RbSn2BrCl4(101) slab [I4/mcm, no. 140], from the bulk band edges
functional: ML-r²SCAN+rVV10
ionization energy: 6.4 eV

CuRa2BiS [P63/mmc, no. 194]
functional: ML-HSE06
predicted band gap: 0.7 eV